Machine-learning estimates, not calculations

| formula | theory | remark | result |
|---|---|---|---|
| TiSi2(010) [Cmcm]/fcc Pt(110) interface | ML-r2SCAN+rVV10 | - | ideal work of separation (W_sep) 4.87 J/m^2 |
| cubic LaSb(100)/cubic FeCo(110) interface | ML-r2SCAN+rVV10 | - | ideal work of separation (W_sep) 2.24 J/m^2 |
| 413 MAX phase AlTi4N3(0001)/rhombohedral InF3(0001) interface | ML-r2SCAN+rVV10 | this method failed a lab check: work of separation | ideal work of separation (W_sep) 4.82 J/m^2 |
| P6/mmm NdGa2(0001) on Pnma BiF3(101) | ML-r2SCAN+rVV10 | this method failed a lab check: work of separation | ideal work of separation (W_sep) 3.7 J/m^2 |
| tetragonal ZnSnP2(110)/orthorhombic La2TiO5(001) interface | ML-r2SCAN+rVV10 | - | ideal work of separation (W_sep) 1.37 J/m^2 |
| rhombohedral InBO3(10-14)/HfO2(001) [Pbca] interface | ML-r2SCAN+rVV10 | - | ideal work of separation (W_sep) 1.33 J/m^2 |
| tetragonal ZrS(001)/monoclinic Al2O3(100) interface | ML-r2SCAN+rVV10 | this method failed a lab check: work of separation | ideal work of separation (W_sep) 0.41 J/m^2 |
| orthorhombic PtSi(011)/cubic SrTl(100) interface | ML-r2SCAN+rVV10 | - | ideal work of separation (W_sep) 2.1 J/m^2 |
| I4/mmm TiAl3(101) on Fm-3m BaSe(100) | ML-r2SCAN+rVV10 | this method failed a lab check: work of separation | ideal work of separation (W_sep) 0.92 J/m^2 |
| R-3 La4Ti3O12(0001) on P63/mmc BaNiO3(10-10) | ML-r2SCAN+rVV10 | - | ideal work of separation (W_sep) 1.02 J/m^2 |
| Ir(111)/YVO4(100) interface | ML-r2SCAN+rVV10 | this method failed a lab check: a work of adhesion's change between two substrates | separation work 0.99 J/m^2 |
| cubic SrTl(111)/β-TeO3(01-12) interface | ML-r2SCAN+rVV10 | this method failed a lab check: work of separation | ideal work of separation (W_sep) 4.23 J/m^2 |
| P3121 BaZnO2(0001) on P63/mmc WSe2(0001) | ML-r2SCAN+rVV10 | - | ideal work of separation (W_sep) 0.44 J/m^2 |
| hexagonal CdS(10-10)/cubic Li2S(111) interface | ML-r2SCAN+rVV10 | - | ideal work of separation (W_sep) 0.64 J/m^2 |
| I4/m Nb5Te4(100) on I-4 Ti3Ge(110) | ML-r2SCAN+rVV10 | - | ideal work of separation (W_sep) 1.3 J/m^2 |
| hexagonal MoC(10-11)/trigonal Ti2O(0001) interface | ML-r2SCAN+rVV10 | - | ideal work of separation (W_sep) 5.22 J/m^2 |